Ca1.8Ba0.2SSe is characterized by an ML-estimated band gap of 3.78 eV.
One useful number: Cu2ZnSnO1.64Se2.36 (I-4) has an ML-estimated fundamental gap of 1.6 eV.